These calculated values have been blurred a little, so none is exact.

Checked the approximate HSE06 binding energy for neutral defects (isolated defects minus complex) for the N_O-Y_Zr associate in ordered Hf₀.₅Zr₀.₅O₂ (Pc, #7, alloy in an ordered configuration) and got about 1.07 eV.
We consider the junction between LaAl₀.₅Sc₀.₅O₃ and SrTiO₃ grown on LaAl₀.₅Sc₀.₅O₃(001) (remark: this method failed a lab check: barrier for electrons), for which the approximate dielectric-dependent hybrid + SOC conduction-band edge of SrTiO₃ above that of LaAl₀.₅Sc₀.₅O₃ is -2.43 eV.
Applied to vacancy-assisted diffusion of substitutional Nb on Rh sites in fcc rhodium (Fm3̄m, #225), approximate r²SCAN gives the Arrhenius activation energy for diffusion as about 3.56 eV.
Turning to the Ca_Hf-Ta_Hf associate in monoclinic hafnium oxide (P2₁/c, #14), the approximate HSE06 triple acceptor level (3-/2-) below Ec amounts to 0.27 eV.
For a P4/nmm Bi₂OS₂(001)/R3̄m RbHoSe₂(112̄0) junction (remark: 4f levels left out), the approximate r2SCAN+rVV10 with HSE06 band edges conduction-band edge of Bi₂OS₂ above that of RbHoSe₂ is about -1.89 eV.
Property: Em along [0 0 1]; system: vacancy-assisted diffusion of substitutional Ti on Ge sites in rutile germanium dioxide (P4₂/mnm, #136, net charge -4); approximate HSE06 value: about 3.7 eV.
In this work, the electron Schottky barrier shift ΔφBn for Sb substituting for Si in plane 2 (site 2, 4 Si neighbors) at the a-Ti₀.₅₀Si₀.₅₀/Si interface, sample 10 at the approximate r2SCAN (VASP, relaxed, force limit: 0.01, spin orbit: False) level is -0.1 eV.
Using approximate r²SCAN, we find that the upper limit of the migration energy for three-dimensional diffusion for F migration by the interstitial mechanism in La2O3 (P-3m1, hexagonal, charge -1) is 1.51 eV.
[approximate r²SCAN] The 3D migration barrier for migration of the Ga interstitial in bixbyite scandium oxide (Ia3̄, #206, triply positive) is 1.72 eV.
What does approximate HSE06 give for the energy to transfer the dopant from the Al₀.₂₅Ga₀.₇₅As interior to the interface of the fluorine interstitial at the interface between Al₀.₂₅Ga₀.₇₅As and the GaAs(001) substrate (sheet concentration of 1.56×10¹⁴ atoms/cm²)? 0.0 eV.
Density functional theory with approximate HSE06 puts the energy change on moving the impurity from the interior of In₀.₅Ga₀.₅P to the interior of In₀.₅Al₀.₅P for the In₀.₅Al₀.₅P/In₀.₅Ga₀.₅P(001) heterojunction with an interfacial Sb_P defect (sheet concentration of 1.55×10¹⁴ atoms/cm²) at 0.1 eV.
Based on approximate HSE06, the binding energy for Fermi level at the conduction band minimum (isolated defects minus complex) for N on S's site next to Re on W's site in 2H-WS2 (P63/mmc) (remark: the donor level of Re_W is probably too deep) is estimated at about -0.06 eV.
